Gd2 Li6 N6 U1 (P-31m, No. 162) was studied in ML-r²SCAN, where its spacing between the uppermost valence band and the next one of like spin equals 0.094 eV.
HfSnS4 (I41md) was studied in ML-r²SCAN, where its maximum phonon gap equals 6 cm^-1.
Within ML-r²SCAN+rVV10 with HSE06 band edges, F on Te's site in MgCd3Te4 (Pmn21) (in the growth that favours it most) (remark: further charges may be stable) is found to have a defect formation energy of the 0 charge state for EF at the valence band edge of 2.61 eV.
Within ML-r²SCAN, Cs1 Ni1 Pu2 Se4 (Cmcm, No. 63) is found to have a ρλ figure of merit along the worst transport axis of 375 ×10⁻¹⁶ Ω m².